Formula & Symmetry & System & Method & Remark & Result \\
\hline
Ce1 Si2(105) & I4₁/amd, no. 141 & - & ML-r2SCAN & - & surface energy 0.94 J/m2 \\
ZrCuH & P4/nmm & (001) surface & ML-BEEF-vdW, on RPBE's structures & - & adsorption energy of COOH by BEEF-vdW -2.00 eV \\
Al1 Na1 Si1(001) & P4/nmm, no. 129 & - & ML-RPBE & - & adsorption energy of O by RPBE -0.21 eV \\
ordered GeTe₀.₂₅S₀.₇₅ & P1̄, no. 2 & Ge diffusion via vacancies, ion charge: 2, path: the easiest & ML-r²SCAN+rVV10 on a learned potential's paths & - & migration barrier 0.77 eV \\
bismuth indate (010) on top of Mg₂PN₃ (100) & - & - & ML-r²SCAN+rVV10 & this method failed a lab check & work of separation 1.58 J/m² \\
Ba1 O1 & P6₃/mmc, no. 194 & O vacancy defect, in the growth that favours it most & ML-r²SCAN with HSE06 band edges & further charges may be stable & formation energy with Fermi level in mid gap -0.96 eV \\
As1 B1 O3 Sr3 & P6₃/mmc, no. 194 & O vacancy defect & ML-r²SCAN with HSE06 band edges & further charges may be stable & transition level above valence band (+1/0) 1.02 eV \\
NiGeO3 & R3c & (11-20) surface, from the bulk band edges & ML-HSE06 & - & ionization potential 8.66 eV \\
C3 Nd2 W1 & R3̄c, no. 167 & - & ML-r2SCAN & 4f levels left out & predicted band gap 0.00 eV \\
Al₀.₈₇₅Ga₀.₁₂₅As/In₀.₈₇₅Al₀.₁₂₅P heterojunction, (001) orientation, at the in-plane lattice constant of InP & - & - & ML-HSE06 + SOC & this method failed a lab check & hole barrier from the first layer into the second 0.18 eV \\
amorphous Zn₀.₃₇In₀.₂₆Al₀.₂₃Ti₀.₁₄O₁.₃₈₅ & - & - & ML-r²SCAN with HSE06's shift & a learned potential made the glass; this method failed a lab check & predicted Tauc gap 3.35 eV \\
C & P6₃/mmc, no. 194 & dilute Pt solute & ML-r²SCAN+rVV10 & - & heat of solution from its element 5.94 eV \\
Ca1 Cu1 P1 & P6₃/mmc, no. 194 & Li substituting for Ca & ML-r²SCAN with HSE06 band edges & further charges may be stable & transition level above valence band (0/-1) 0.02 eV \\
Si₀.₀₃₁₂₅Ge₀.₉₆₈₇₅/In₀.₁₂₅Ga₀.₈₇₅As heterojunction, (001) orientation, at the in-plane lattice constant of Ge & - & - & ML-HSE06 + SOC & this method failed a lab check & hole barrier from the first layer into the second 0.49 eV \\
amorphous La₀.₈₂P₀.₁₈ & - & - & ML-r2SCAN & a learned potential made the glass & formation energy -0.50 eV/atom \\
tin monosulfide (100) on top of monoclinic molybdenum dioxide (010) & - & - & ML-r²SCAN+rVV10 & this method failed a lab check & work of separation 0.41 J/m² \\
Pb(111) on La2SiO5(100) (X1 oxyorthosilicate structure) & - & - & ML-r²SCAN+rVV10 with HSE06 band edges & - & electron barrier 2.72 eV \\
V2H on AlAs(110) & - & - & ML-r2SCAN & - & interface energy 1.14 J/m² \\
ZnIBr & Pmmn & (100) surface & ML-r²SCAN+rVV10 & - & surface energy 0.18 J/m2 \\
Ga2 O5 Pd1(001) & P2/m, no. 10 & - & ML-r2SCAN & - & surface energy 0.77 J/m2 \\
Ge3 Sb4 Sr1 & Pnma, no. 62 & - & ML-HSE06 & - & predicted band gap 0.25 eV \\
Bi6 Hf3 Mn3 O22 Ti2 & P2₁/c, no. 14 & - & ML-r2SCAN & without LO-TO splitting & highest zone-center phonon 743 cm-1 \\
Rh₂Si contact on zinc oxide (0001̄) & - & - & ML-r²SCAN with HSE06 band edges & this method failed a lab check & electron barrier 0.10 eV \\
Fe1 Pd1 Ru2(100) & P4/mmm, no. 123 & - & ML-r2SCAN & - & surface energy 2.39 J/m2 \\